Surrogate-model predictions for real and hypothetical materials (not first-principles results):

We ran ML-DD-RSH-CAM on Na on Cu's site in NaCu3S2 (P-3m1) (remark: further charges may be stable) and found that its (+/0) thermodynamic transition level above the valence band edge is 0.33 eV.
We ran ML-DD-RSH-CAM on the zinc self-interstitial in ZnTe (P3_221) (remark: further charges may be stable) and found that its (+/0) thermodynamic transition level above the valence band edge is 1.18 eV.
When magnesium on the lithium site in Li8PbO6 (R-3) is calculated with ML-HSE06 (remark: further charges may be stable), the (+/0) thermodynamic transition level above the valence band edge is 3.39 eV.
When the silicon self-interstitial in SiTeO4 (P2_1/m) is calculated with ML-HSE06 (remark: further charges may be stable), the (+/0) thermodynamic transition level above the valence band edge is 3.20 eV.
We ran ML-r2SCAN with HSE06 band edges on manganese on the strontium site in SrSi7P10 (P1) (remark: further charges may be stable) and found that its (+/0) thermodynamic transition level above the valence band edge is 0.33 eV.
We ran ML-r2SCAN+rVV10 with HSE06 band edges on gadolinium on the zinc site in Zn3HgSe4 (P-43m) (remark: further charges may be stable; 4f levels left out) and found that its (+/0) thermodynamic transition level above the valence band edge is 1.58 eV.
We ran ML-r2SCAN with HSE06 band edges on interstitial Li in Ca2Si (Pnma) (remark: further charges may be stable) and found that its (+/0) thermodynamic transition level above the valence band edge is 0.69 eV.
When Ga vacancy in CaLaGa3As12S19 (P21) is calculated with ML-r2SCAN+rVV10 with HSE06 band edges (remark: further charges may be stable), the (+/0) thermodynamic transition level above the valence band edge is 0.55 eV.
We ran ML-r2SCAN with HSE06 band edges on a lithium interstitial defect in MgS (R3m) (remark: further charges may be stable) and found that its (+/0) thermodynamic transition level above the valence band edge is 4.45 eV.
We ran ML-DD-RSH-CAM on the fluorine vacancy in Sr2Ti4O9F2 (C2/m) (remark: further charges may be stable) and found that its (+/0) thermodynamic transition level above the valence band edge is 5.00 eV.
We ran ML-r2SCAN+rVV10 with HSE06 band edges on zirconium on the yttrium site in Y2Se3 (Fddd) (remark: further charges may be stable) and found that its (+/0) thermodynamic transition level above the valence band edge is 1.81 eV.
When magnesium on the copper site in Ca2Cu2US5 (C2/m) is calculated with ML-HSE06 (remark: further charges may be stable), the (+/0) thermodynamic transition level above the valence band edge is 1.51 eV.
We ran ML-r2SCAN+rVV10 with HSE06 band edges on F on S's site in BaS2 (C2/c) (remark: further charges may be stable) and found that its (+/0) thermodynamic transition level above the valence band edge is 0.91 eV.
We ran ML-HSE06 on iodine on the sulfur site in Sc2S3 (P-1) (remark: further charges may be stable) and found that its (+/0) thermodynamic transition level above the valence band edge is 2.23 eV.
We ran ML-r2SCAN with HSE06 band edges on aluminum on the indium site in In2O3 (Ia-3) (remark: further charges may be stable) and found that its (+/0) thermodynamic transition level above the valence band edge is 0.64 eV.
When As on Se's site in MgZnSnSe4 (R-3c) is calculated with ML-HSE06 (remark: further charges may be stable), the (+/0) thermodynamic transition level above the valence band edge is 0.53 eV.
We ran ML-r2SCAN with HSE06 band edges on silicon on the gallium site in La2GaN3 (C2/c) (remark: further charges may be stable) and found that its (+/0) thermodynamic transition level above the valence band edge is 2.64 eV.
We ran ML-r2SCAN with HSE06 band edges on Bi on Pb's site in PbTiO3 (P4mm) (remark: further charges may be stable) and found that its (+/0) thermodynamic transition level above the valence band edge is 2.81 eV.
We ran ML-HSE06 on molybdenum on the strontium site in SrTeO3 (P2_1/c) (remark: further charges may be stable) and found that its (+/0) thermodynamic transition level above the valence band edge is 3.29 eV.
When nitrogen on the oxygen site in As2O5 (P2_12_12_1) is calculated with ML-r2SCAN with HSE06 band edges (remark: further charges may be stable), the (+/0) thermodynamic transition level above the valence band edge is 0.61 eV.
We ran ML-r2SCAN with HSE06 band edges on the hydrogen self-interstitial in C2H4N6O (Pnn2) (remark: further charges may be stable) and found that its (+/0) thermodynamic transition level above the valence band edge is 2.59 eV.
When the sulfur vacancy in Mn3Se2S (R-3m) is calculated with ML-r2SCAN+rVV10 with HSE06 band edges (remark: further charges may be stable), the (+/0) thermodynamic transition level above the valence band edge is 0.94 eV.
We ran ML-r2SCAN+rVV10 with HSE06 band edges on the oxygen vacancy in Bi2MoO5Cl2 (P2/c) (remark: further charges may be stable) and found that its (+/0) thermodynamic transition level above the valence band edge is 2.86 eV.
When yttrium on the lanthanum site in SrLaAgSe2S (Cmcm) is calculated with ML-r2SCAN+rVV10 with HSE06 band edges (remark: further charges may be stable), the (+/0) thermodynamic transition level above the valence band edge is 0.05 eV.